Estimated by a model fitted to DFT

At the ML-estimated r2SCAN+rVV10 level, Pm-3m YAg(110) on P21/m HfSe3(10-1) (remark: this method failed a lab check: work of separation) shows a work of separation (WoS) of 2.78 J/m2.